{"compound": "cubic calcium metal", "space_group": "Fm-3m", "system": "isolated Mn impurity", "method": "ML-DFT (r2SCAN)", "solution energy relative to the elemental solute [eV]": 0.7}
{"compound": "cubic titanium", "space_group": "Pm-3n", "system": "isolated Au impurity", "method": "ML-DFT (r2SCAN)", "solution energy relative to the elemental solute [eV]": -1.5}
{"compound": "rhombohedral germanium", "space_group": "R-3m", "system": "isolated Ga impurity", "method": "ML-r2SCAN+rVV10", "solution energy relative to the elemental solute [eV]": 0.3}
{"compound": "body-centered cubic molybdenum", "system": "isolated Ag impurity", "method": "ML-DFT (r2SCAN)", "solution energy relative to the elemental solute [eV]": 2.0}